ML-r2SCAN+rVV10 predicts that amorphous Zr55Ga30Ti15 oxide (remark: a learned potential made the glass) has an elastic modulus (E) of 130 GPa.
ML-DFT-r2SCAN predicts that ordered Sr0.5Ca0.5Br2 (P4/mmm) (T = 300 K) has a lattice contribution to thermal conductivity in the isotopically pure limit of 1.6 W/(m K).
ML-HSE06 + spin-orbit coupling predicts that the Ga0.0625In0.9375As/Ga0.5625Al0.4375Sb interface, (001) orientation, at the in-plane lattice constant of InAs (remark: this method failed a lab check) has a valence-band edge of In0.9375Ga0.0625As above that of Al0.4375Ga0.5625Sb of -0.4 eV.
ML-r2SCAN+rVV10 predicts that amorphous Si28Sn40Sb7Se25 (remark: a learned potential made the glass) has an energy of formation of 0.0 eV/atom.
ML-DFT-r2SCAN predicts that the (110) surface of Zr2MoSn (Fm-3m) has a γ_surf of 1.5 J/m².
ML-r2SCAN+rVV10 with HSE06 band edges gives Sc2S3(001) on top of Sr4As2O(001) a valence-band edge of Sc2S3 above that of Sr4As2O of -1.2 eV.
ML-r2SCAN+rVV10 gives Sc2OCl3 (C2/m) a CBM effective mass of 5 m₀.
ML-DFT-r2SCAN gives ordered Cs0.4Rb0.6GaO2 (Pmc2_1) (temperature: 300) an isotope-pure κph at T = 300 K, averaged over directions (BTE, r2SCAN) of 0.8 W/(m K).
ML-r2SCAN+U and HSE06 predicts that CoF3O (P4_1) has an εs of 5.9.
ML-DFT-HSE06 predicts that Cd3Cu4Ni2B6O18 (P312) has an estimated Eg of 3.5 eV.
ML-DFT-r2SCAN gives Sn2(PO4)Cl (P21) a formation energy of -1.9 eV/atom.
ML-DFT-r2SCAN predicts that Al2MgS4 (Pnma) (T = 300 K) has a lattice contribution to thermal conductivity in the isotopically pure limit of 6 W/(m K).